Output of a DFT surrogate for possibly hypothetical materials (not calculations)

NaAl(CN2)2 (P-4n2, no. 118) / ML-HSE06 / predicted band gap: 5.05 eV
C13H16O (Cc, no. 9) / ML-HSE06 with spin-orbit coupling / predicted band gap: 4.47 eV
Na3UCl7 (P1, no. 1) / ML-HSE06 / predicted band gap: 3.21 eV
Cd4TeSe3 (P-43m, no. 215) / ML-DD-RSH-CAM with spin-orbit coupling / predicted band gap: 1.65 eV
NaTi2Au3S6 (P-43m) / ML-HSE06 / predicted band gap: 2.04 eV
Ca3Y2Sb4 (P2_1/c, no. 14) / ML-HSE06 / predicted band gap: 0.39 eV
NaGd2F7 (R-3m, no. 166) / ML-HSE06 / predicted band gap: 8.94 eV
NbIn3Al8Sb12 (P1) / ML-HSE06 / predicted band gap: 0.88 eV
LaVF5 (C2/c, no. 15) / ML-HSE06 / predicted band gap: 3.45 eV
K2NaAsCl6 (Fm-3m) / ML-HSE06 / predicted band gap: 4.03 eV
In2GeSe5 (C222_1, no. 20) / ML-HSE06 / predicted band gap: 1.83 eV
Cs2Ag2TiSe4 (C222, no. 21) / ML-HSE06 / predicted band gap: 2.32 eV
MgGa2SiN4 (I-42m, no. 121) / ML-HSE06 / predicted band gap: 4.18 eV
La4GaI5 (C2/m, no. 12) / ML-HSE06 / predicted band gap: 0.00 eV
Sc2Te5O13 (P-1, no. 2) / ML-HSE06 / predicted band gap: 4.12 eV
Ga27AsN26 (I-4m2, no. 119) / ML-HSE06 / predicted band gap: 2.11 eV
K3Ba2SrV3O12 (R-3, no. 148) / ML-GW (G₀W₀@r2SCAN) / predicted band gap: 6.61 eV
CaPd(BO3)2 (R-3) / ML-HSE06 / predicted band gap: 3.36 eV
Sb2Hf(CO3)2 (R-3m, no. 166) / ML-HSE06 / predicted band gap: 2.54 eV
Pt5Mo4S30 (P3, no. 143) / ML-HSE06+D3 / predicted band gap: 1.87 eV
Mn4CdInCu2Se8 (I-42m, no. 121) / ML-G0W0 with spin-orbit coupling / predicted band gap: 1.38 eV
SmScN2 (P2_12_12_1, no. 19) / an ML model of an optimally tuned hybrid with spin-orbit coupling (remark: 4f levels left out) / predicted band gap: 1.63 eV
PrBi2O4Br (P4/mmm) / ML-HSE06 (remark: 4f levels left out) / predicted band gap: 2.16 eV
MnO3F (Cmc2_1, no. 36) / ML-HSE06+D3 / predicted band gap: 2.72 eV
GaSeO3Br2F (P-1, no. 2) / ML-HSE06 / predicted band gap: 4.05 eV
AgMnGe6O16 (Pmmm, no. 47) / ML-HSE06 / predicted band gap: 0.73 eV
Ga2OSe2 (P-3m1, no. 164) / ML-G0W0 with spin-orbit coupling / predicted band gap: 2.65 eV
SeFeO3 (Pna21) / ML-HSE06 / predicted band gap: 3.72 eV
K2Cu2PaTe4 (C2/m, no. 12) / an ML model of an optimally tuned hybrid with spin-orbit coupling / predicted band gap: 1.38 eV
PbMg2(SeO3)2I2 (Cmcm) / ML-HSE06 / predicted band gap: 3.87 eV
Nd2SiB2O8 (P4/m) / ML-HSE06 (remark: 4f levels left out) / predicted band gap: 6.52 eV
Mg2InAsO6 (R3) / ML-HSE06 / predicted band gap: 4.29 eV